Estimates, from a fitted model

Columns: ML-estimated formation enthalpy [eV/atom]; ML-estimated melting temperature T_m [K]; ML-estimated Debye temperature [K]; ML-estimated highest phonon frequency [cm^-1]
Ag$_{3}$P (silver(I) phosphide) (space group #25) 0.03, 949, 200, 250
Ba$_{2}$O$_{3}$ (space group #164) -2.5, 1613, 270, 698
NH$_{4}$Sc(SeO$_{4}$)$_{2}$ -1.3, 690, 320, 2126
KMn$_{3}$F$_{13}$ -2.5, 633, 280, 685
Pr$_{5}$Gd$_{4}$Si$_{5}$ -0.75, 1793, 250, 248
KH$_{2}$OF -1.8, 597, 320, 2611
Al$_{8}$Fe$_{2}$C$_{7}$ -0.31, 2048, 740, 785
KReTe$_{4}$ -0.30, 937, 130, 238
MgPbO$_{3}$ (space group #167) -1.8, 1643, 410, 605
B$_{4}$AsF$_{9}$ -2.6, 295, 190, 1390
SmN$_{6}$ -0.05, 840, 310, 2262
La$_{2}$Pb$_{3}$O$_{9}$ -2.0, 1647, 340, 623
BaI2(H2O)2 -1.4, 650, 170, 2524
Nd$_{3}$InNiSe$_{7}$ -1.5, 1500, 230, 253
Li3FeF6 -2.9, 952, 500, 646
Ga$_{2}$Si (space group #191) 0.03, 542, 290, 275
KEuH$_{3}$ -0.53, 932, 280, 973
FeCo$_{6}$ -0.04, 1665, 440, 282
Na$_{3}$Sn$_{2}$ -0.24, 787, 200, 209
BaCl2H12O6 (space group P321) -1.3, 525, 290, 3519
MgH$_{6}$SeO$_{7}$ -1.3, 634, 420, 3147
Cu$_{0.1}$Co$_{2.9}$O$_{4}$ -1.3, 1737, 510, 672
Mg$_{0.4}$Ga$_{1.6}$O$_{3}$ -2.4, 1998, 520, 786
Ce$_{0.5}$Gd$_{0.5}$O$_{1.75}$ -3.8, 2540, 420, 554